Within ML-r2SCAN meta-GGA, SrCaNi11Sn2Rh (space group P4/mbm) is found to have a shear wave velocity of 2.70 km s⁻¹.

Bi5O (space group P4/mmm, tetragonal) was studied in ML-r2SCAN meta-GGA, where its shear wave velocity equals 1.095 km s⁻¹.